This document contains no calculations or measurements, only machine-learned estimates of what each named method would give. Some random noise has been added.

At the ML-r2SCAN+rVV10 level, the relaxed separation energy per unit area for an overlayer of Pb(001) on YF₃(001) with Al at an areal density of 2.3 nm^-2 at the buried interface (remark: this method failed a lab check: a work of adhesion's change between two substrates) is about 0.4 J/m2.
Entry for Au(001) on IrO₂(101) with F at 11.2 atoms per nm² between them (remark: not checked against measurements): ML-r²SCAN relaxed work of adhesion = 1.47 J/m2.
Note that the ML-r²SCAN relaxed work of separation (cost per unit area of detaching the film, with the impurity on the more favourable face) for W(110)/ZrC(110) with 6.4e14 atoms/cm² of O between film and substrate (remark: not checked against measurements) is 2.67 J/m2.
When W(110) deposited over a sheet density of 8.7e14 Cl atoms per cm² on CaZrO₃(001) (remark: not checked against measurements) is treated with ML-r²SCAN, the interfacial work of separation (both surfaces relaxed, impurity retained by the one that binds it more strongly) is 0.1 J/m2.
